We used a machine-learned model to estimate what the named method would give for every value below; these are not calculations or measurements. Some random noise has been added.

In this work, the relaxed work of adhesion for the Cu(111)/B-ended TaB2(0001) (aluminium diboride structure) interface after the addition of a sheet density of 8.1e14 B atoms per cm² (remark: this method has passed no lab check, and failed one on pairs that react) at the ML-r2SCAN+rVV10 level is 2.0 J/m2.
For the pair binding energy for the nearest-neighbour configuration of substitutional Se on the Ge site and Ta substituting for Ge in SiGe (remark: all defects neutral), the ML-HSE06 value is 0.9 eV.
Within ML-r2SCAN, the segregation energy per dopant atom for substitutional N at the Si(110) face beneath a layer of Sr5Ge3 (remark: an idealized interface) comes to -4.1 eV.
With the ML-HSE06 functional, the neutral binding energy (referenced to the two isolated neutral defects, positive if pairing is favoured) for the V_O defect paired with As substituting for Al at nearest-neighbour distance in LaAlO3 (R-3c) works out to 1.62 eV.
At the ML-r2SCAN level, the segregation energy per atom (most stable interface position minus a position inside the semiconductor) for one Ti atom in an interstitial position located at the Ge(001)/amorphous La2O3 boundary (remark: an idealized interface; a learned potential made the glass) is -4.8 eV.
Note on a complex of a single Ru atom replacing Al and one Sb atom in place of a host O atom at nearest-neighbour separation in Al2O3 (R-3c): complex binding energy (sum of the two neutral formation energies minus that of the neutral pair) with ML-HSE06 is about 1.54 eV.
Here the binding energy (energy released when two neutral defects form a neutral pair) for a defect pair in monolayer MoSe2 with substitutional W on the Mo site next to an added Cu atom on top of the layer is given by ML-HSE06 as 1.5 eV.
What does ML-HSE06 give for the binding energy of the Li_Ge substitutional defect paired with Y on a host lattice site at nearest-neighbour distance in germanium (remark: all defects neutral)? 2.84 eV.
In ML-r2SCAN, the energy of segregation (dopant at the optimal interface site minus dopant in the semiconductor) associated with an interface between RhGe and Si(001) containing substitutional Al (remark: an idealized interface) is -1.7 eV.
For a defect pair in HfSiO4 (I41/amd) with a single N atom replacing O next to O at an interstitial site, the binding energy (drop in energy from two distant neutral defects to one neutral pair) expected from ML-HSE06 is 1.67 eV.
